Surrogate-model predictions for materials that may not exist (not first-principles results):

Within ML-r2SCAN, YCu9Ag2 in P-6 is found to have a plasma energy of 4.81 eV.